Output of a DFT surrogate for possibly hypothetical materials.

amorphous Al79Si16Hf5 oxynitride with 39% N / ML-r2SCAN+rVV10 (remark: a learned potential made the glass) / density: 3.53 g/cm^3